Machine-learning estimates for real and hypothetical materials (not first-principles results).

ML-r2SCAN run on MnPt4CuIn2 in P4/mmm finished: density = 14.7 g/cm³
ML-r2SCAN+rVV10 and r2SCAN run on Au3P4 in Fdd2 finished: mean longitudinal polar phonon = 13.8 meV
ML-r2SCAN run on NbPdCuIn in F-43m finished: longitudinal sound speed = 4.61 km/s
ML-r2SCAN run on BaPdMoO6 in P312 finished: hole mass (in the ab plane) = 1.62 m_e